Estimated by a model fitted to DFT

{"compound": "β-Ga2O3", "system": "niobium replacing a gallium atom paired with strontium in place of one gallium atom", "method": "ML-estimated HSE06", "binding energy (positive if they attract) (Nb_Ga(0) + Sr_Ga(-1) → Nb_Ga–Sr_Ga(-1)) [eV]": 0.12}
{"compound": "monoclinic ZrO2", "system": "nearest-neighbor pair of a Co_i interstitial and a Ge_Zr substitution", "method": "estimated HSE06", "binding energy (positive if they attract) (Ge_Zr(0) + Co_i(+1) → Ge_Zr–Co_i(+1)) [eV]": 0.62}
{"compound": "quartz-type GeO2", "system": "Ta_Ge substitution next to W replacing a Ge atom", "method": "estimated HSE06", "remark": "shallow levels aren't counted", "transition level above valence band (+3/+2) [eV]": 2.22}
{"compound": "Hf0.5Zr0.5O2 in hafnia's polar orthorhombic form, with Hf and Zr in alternate (001) planes", "system": "nearest-neighbor pair of a beryllium atom at an interstitial site and sulfur in place of one oxygen atom", "method": "ML-predicted HSE06", "binding energy (positive if they attract) (Fermi level at the host's own trapped hole's level) [eV]": -1.61}
{"compound": "SiC", "space_group": "P63mc", "system": "vacancy-mediated N diffusion, 4H, on C's site, paired with a vacancy of C, charge +1", "method": "surrogate r2SCAN", "migration barrier [eV]": 4.08}
{"compound": "monoclinic HfO2", "space_group": "P21/c", "system": "nearest-neighbour pair of Li at a site normally held by Hf and a single H interstitial", "method": "ML-predicted HSE06", "binding energy (positive if they attract) (Fermi level at the host's own trapped hole's level) [eV]": 0.14}
{"compound": "zinc-blende GaAs", "system": "interstitial Nb atom in the +2 charge state", "method": "ML-estimated r2SCAN", "activation energy for migration [eV]": 1.84}
{"compound": "wurtzite AlN", "system": "Ni interstitial directly beside substitutional As on the N site", "method": "estimated HSE06", "complex binding energy with E_F at the valence band's top [eV]": -1.26}
{"compound": "wurtzite GaN", "space_group": "P63mc", "system": "Mo_Ga substitution beside C on the Ga site", "method": "ML-predicted HSE06", "remark": "shallow levels aren't counted", "transition level above valence band (+4/+3) [eV]": 0.5}
{"compound": "α-quartz SiO2", "system": "Al_Si substitutional defect and an extra O atom between lattice sites side by side", "method": "surrogate HSE06", "binding energy (positive if they attract) (Fermi level at the valence band's top) [eV]": 1.77}
{"compound": "θ-Al2O3", "system": "nearest-neighbor pair of substitutional Ge on the Al sublattice and a Ga_Al substitution", "method": "ML-predicted HSE06", "remark": "shallow levels aren't counted", "+1/-1 charge-state transition energy above the VBM [eV]": 5.19}
{"compound": "Si2N2O", "system": "interstitial C atoms [+2], orthorhombic", "method": "estimated r2SCAN", "migration barrier [eV]": 1.42}
{"compound": "HfSiO4", "space_group": "I41/amd", "system": "Fe migration by the interstitial mechanism, zircon-type, charge +2", "method": "ML-r2SCAN", "rate-limiting migration barrier [eV]": 0.51}
{"compound": "cubic BAs", "space_group": "F-43m", "system": "Na on B's site next to interstitial Cr", "method": "surrogate HSE06", "binding energy of the complex formed via Na_B(0) + Cr_i(+1) → Na_B–Cr_i(+1) [eV]": 1}
{"compound": "rutile SnO2", "space_group": "P42/mnm", "system": "Cr interstitial and the Mn interstitial side by side", "method": "ML-estimated HSE06", "energy released by the reaction Cr_i(+3) + Mn_i(+3) → Cr_i–Mn_i(+6) [eV]": -2.17}
{"compound": "β-Si3N4", "system": "nearest-neighbor pair of a H atom at an interstitial site and Ca at a Si site", "method": "surrogate HSE06", "binding energy for all-neutral constituents [eV]": 4.57}
{"compound": "hexagonal La2O3", "system": "Be_La-Co_i pair", "method": "estimated HSE06", "binding energy (positive if they attract) (Be_La(-1) + Co_i(-1) → Be_La–Co_i(-2)) [eV]": 1.12}
{"compound": "rhombohedral LaAlO3", "space_group": "R-3c", "system": "Ti replacing a La atom paired with a vacant La site", "method": "surrogate HSE06", "binding energy (positive if they attract) (between neutral defects) [eV]": 3.4}
{"compound": "zinc-blende GaP", "system": "Li_i defect next to S substituting for P", "method": "ML-predicted HSE06", "binding energy for S_P(+1) + Li_i(+1) → S_P–Li_i(+2) [eV]": -0.47}
{"compound": "c-Si", "system": "substitutional As on the Si site and one Fe atom in an interstitial position side by side", "method": "ML-HSE06", "binding energy (positive if they attract) (As_Si(+1) + Fe_i(0) + e⁻ → As_Si–Fe_i(0)) [eV]": 0.09}
{"compound": "bixbyite In2O3", "space_group": "Ia-3", "system": "C at an interstitial site as a nearest neighbour of the Ta_In substitutional defect", "method": "ML-estimated HSE06", "binding energy of the pair in charge state +1 [eV]": 0.88}
{"compound": "Sc2O3", "space_group": "Ia-3", "system": "As(i) carrying total charge -1, bixbyite", "method": "estimated HSE06", "migration barrier [eV]": 1.27}
{"compound": "cubic InP", "space_group": "F-43m", "system": "H_i defect adjacent to one Ge atom in place of a host In atom", "method": "estimated HSE06", "association energy for Ge_In(+1) + H_i(+1) → Ge_In–H_i(+2) [eV]": -0.19}
{"compound": "wurtzite ZnO", "space_group": "P63mc", "system": "Cr at an interstitial site directly beside substitutional Al on the Zn site", "method": "surrogate HSE06", "energy released by the reaction Al_Zn(+1) + Cr_i(0) → Al_Zn–Cr_i(+1) [eV]": -0.02}